# Properties predicted by machine learning for possibly hypothetical materials (not calculations)

## Ca<sub>2</sub>La<sub>4</sub>Ti<sub>5</sub>O<sub>18</sub> (R3m)
ML-r2SCAN shifted to the HSE06 gap results
theoretical maximum power conversion efficiency of a 0.5 μm thick solar cell from direct absorption: 0.0 %

## Li2RuCl6 (P42/mnm)
ML-r2SCAN shifted to the HSE06 gap results
theoretical maximum power conversion efficiency of a 0.5 μm thick solar cell from direct absorption: 16.4 %

## KSr<sub>18</sub>As<sub>3</sub>P<sub>6</sub>ICl<sub>9</sub> (P2<sub>1</sub>/m)
ML-r2SCAN+rVV10 shifted to the HSE06 gap results
theoretical maximum power conversion efficiency of a 0.5 μm thick solar cell from direct absorption: 17.9 %

## CsVSe<sub>2</sub>S (P-1)
ML-r2SCAN+rVV10 shifted to the HSE06 gap results
theoretical maximum power conversion efficiency of a 0.5 μm thick solar cell from direct absorption: 29.5 %

## Ag<sub>3</sub>Sr<sub>2</sub>PaO<sub>6</sub> (C2/m)
ML-r2SCAN shifted to the HSE06 gap results
theoretical maximum power conversion efficiency of a 0.5 μm thick solar cell from direct absorption: 0.2 %

## YLu<sub>3</sub>ScBi<sub>3</sub>O<sub>14</sub> (P2<sub>1</sub>)
ML-r2SCAN shifted to the HSE06 gap results
theoretical maximum power conversion efficiency of a 0.5 μm thick solar cell from direct absorption: 15.4 %

## NaMnVF<sub>7</sub> (Cc)
ML-r2SCAN+U shifted to the HSE06 gap results
theoretical maximum power conversion efficiency of a 0.5 μm thick solar cell from direct absorption: 3.5 %

## TlSbSi<sub>2</sub>S<sub>6</sub> (P2<sub>1</sub>)
ML-r2SCAN shifted to the HSE06 gap results
theoretical maximum power conversion efficiency of a 0.5 μm thick solar cell from direct absorption: 3.3 %

## Pr<sub>2</sub>WO<sub>6</sub> (P2/c)
ML-r2SCAN shifted to the HSE06 gap results
theoretical maximum power conversion efficiency of a 0.5 μm thick solar cell from direct absorption: 0.0 %

## Na2PbSnBr6 (R3)
ML-r2SCAN shifted to the HSE06 gap with spin–orbit coupling results
theoretical maximum power conversion efficiency of a 0.5 μm thick solar cell from direct absorption: 9.9 %

## La<sub>7</sub>TiO<sub>4</sub>Se<sub>8</sub> (Pbam)
ML-r2SCAN shifted to the HSE06 gap results
theoretical maximum power conversion efficiency of a 0.5 μm thick solar cell from direct absorption: 8.9 %

## Cs<sub>8</sub>IBr<sub>3</sub>F<sub>4</sub> (P2<sub>1</sub>2<sub>1</sub>2<sub>1</sub>)
ML-r2SCAN shifted to the HSE06 gap with spin–orbit coupling results
theoretical maximum power conversion efficiency of a 0.5 μm thick solar cell from direct absorption: 0.0 %

## CsK<sub>2</sub>LiAl<sub>2</sub>O<sub>5</sub> (Cm)
ML-r2SCAN shifted to the HSE06 gap results
theoretical maximum power conversion efficiency of a 0.5 μm thick solar cell from direct absorption: 0.0 %

## C<sub>12</sub>H<sub>12</sub>FCl<sub>5</sub>O<sub>3</sub> (P-1)
ML-r2SCAN+rVV10 shifted to the HSE06 gap results
theoretical maximum power conversion efficiency of a 0.5 μm thick solar cell from direct absorption: 0.1 %

## CrCa<sub>3</sub>OsO<sub>6</sub> (R-3c)
ML-r2SCAN shifted to the HSE06 gap results
theoretical maximum power conversion efficiency of a 0.5 μm thick solar cell from direct absorption: 17.3 %

## Cs4RbI5 (Immm)
ML-r2SCAN+rVV10 shifted to the HSE06 gap results
theoretical maximum power conversion efficiency of a 0.5 μm thick solar cell from direct absorption: 0.0 %